Ti2PbIr (space group P63/mmc); ML-PBEsol; ρ(300 K): 52 μΩ-cm
CdGa4As4S (space group R3m), In on Cd's site; ML-r2SCAN with HSE06 band edges (remark: further charges may be stable); (+/0) donor level above the valence band: 1.3 eV